Surrogate-model predictions

I4/mmm ZrH<sub>2</sub>(101) deposited on C2/c Cu<sub>6</sub>Sn<sub>5</sub>(001) by ML-estimated r2SCAN+rVV10 -> ideal work of separation 1.77 J m-2
Cmmm BiTi8O7(010) on Fm-3m Rh2P(100) by ML-estimated r2SCAN+rVV10 -> ideal work of separation 3.43 J m-2
Pm-3m TbHg(100) deposited on P6<sub>3</sub>/mmc Ti<sub>2</sub>InN(0001) by ML-estimated r2SCAN+rVV10 -> ideal work of separation 3.27 J m-2
Pnma HfSi(110) on Fm-3m Cu(100) by ML-estimated r2SCAN+rVV10 -> ideal work of separation 2.98 J m-2
I4/mcm Ta<sub>2</sub>Ni(101) deposited on I-42d CuGaS<sub>2</sub>(101) by ML-estimated r2SCAN+rVV10 (remark: this method failed a lab check: work of separation) -> ideal work of separation 2.88 J m-2
Pbcn FeAl<sub>3</sub>Si<sub>2</sub>(100) deposited on P4/nmm TaMoN(001) by ML-estimated r2SCAN+rVV10 -> ideal work of separation 1.52 J m-2
Fd-3m C(111) deposited on P-1 Mg<sub>2</sub>V<sub>2</sub>O<sub>7</sub>(001) by ML-estimated r2SCAN+rVV10 -> ideal work of separation 2.05 J m-2
C2/m Ni<sub>3</sub>Sn<sub>4</sub>(20-1) deposited on Pm-3n V<sub>3</sub>Sn(110) by ML-estimated r2SCAN+rVV10 -> ideal work of separation 3.92 J m-2
Pm-3m HfIr<sub>3</sub>(100) deposited on P2<sub>1</sub>/c MoO<sub>2</sub>(010) by ML-estimated r2SCAN+rVV10 -> ideal work of separation 2.95 J m-2
Cmcm ZrGe<sub>2</sub>(010) deposited on P6<sub>3</sub>/m Nb<sub>3</sub>Te<sub>4</sub>(10-10) by ML-estimated r2SCAN+rVV10 -> ideal work of separation 1.94 J m-2
Fm-3m Ca(100) on Cmcm TiSi2(010) by ML-estimated r2SCAN+rVV10 -> ideal work of separation 2.16 J m-2
Pn-3m Ag<sub>2</sub>O(110) deposited on F-43m AlP(110) by ML-estimated r2SCAN+rVV10 -> ideal work of separation 2.29 J m-2